Surrogate-model predictions

ML-estimated r²SCAN+rVV10 predicts that tetragonal iron platinum (001) on top of tetragonal iron trigallide (001) (remark: this method failed a lab check: work of separation) has an ideal work of separation (W_sep) of 3.68 J/m².

ML-estimated r²SCAN+rVV10 gives P213 CoSi(111) on Fm-3m Pt(111) an ideal work of separation (W_sep) of 4.26 J/m².

ML-estimated r²SCAN+rVV10 gives F-43m InAs(100) on Pm-3m CsCl(100) an ideal work of separation (W_sep) of 0.89 J/m².

ML-estimated r²SCAN+rVV10 predicts that orthorhombic AgCu2PS4(010) on top of cubic lead sulfide (111) has an ideal work of separation (W_sep) of 0.31 J/m².

ML-estimated r²SCAN+rVV10 predicts that cubic Ti3InN(111) on top of tetragonal BaNb7O9(001) has an ideal work of separation (W_sep) of 2.17 J/m².

ML-estimated r²SCAN+rVV10 gives tungsten(110) [Im-3m] on top of orthorhombic silver metasilicate (001) (remark: this method failed a lab check: work of separation) an ideal work of separation (W_sep) of 2.86 J/m².

ML-estimated r²SCAN+rVV10 gives Pm-3m NiAl(111) on Pnnm InS(101) (remark: this method failed a lab check: work of separation) an ideal work of separation (W_sep) of 1.63 J/m².

ML-estimated r²SCAN+rVV10 predicts that tetragonal iridium oxide (110) on top of orthorhombic KAs(001) (remark: this method failed a lab check: work of separation) has an ideal work of separation (W_sep) of 1.25 J/m².

ML-estimated r²SCAN+rVV10 gives trigonal dititanium oxide (10-10) on top of orthorhombic TaNi3(010) an ideal work of separation (W_sep) of 5.26 J/m².

ML-estimated r²SCAN+rVV10 gives Pm-3m NbIr3(100) on Imma Zn2SnO4(001) [spinel (100)] (remark: this method failed a lab check: work of separation) an ideal work of separation (W_sep) of 2.63 J/m².

ML-estimated r²SCAN+rVV10 predicts that Pmn21 TaIrTe4(001) on Pmn21 Cu2CdSiS4(010) (remark: this method failed a lab check: work of separation) has an ideal work of separation (W_sep) of 0.4 J/m².

ML-estimated r²SCAN+rVV10 gives tetragonal iron platinum (101) on top of tetragonal titanium diantimonide (101) an ideal work of separation (W_sep) of 2.61 J/m².

ML-estimated r²SCAN+rVV10 predicts that P4/mbm Mo3B2(110) on R-3m KErTe2(10-14) (remark: this method failed a lab check: work of separation) has an ideal work of separation (W_sep) of 1.78 J/m².

ML-estimated r²SCAN+rVV10 gives rhombohedral RbLaS2(10-11) on top of tetragonal magnesium silicon arsenide (110) an ideal work of separation (W_sep) of 0.68 J/m².

ML-estimated r²SCAN+rVV10 predicts that tetragonal tin dioxide (100) on top of orthorhombic RuAl2(111) has an ideal work of separation (W_sep) of 2.1 J/m².

ML-estimated r²SCAN+rVV10 gives rhombohedral KErTe2(0001) on top of cubic indium arsenide (111)A an ideal work of separation (W_sep) of 0.32 J/m².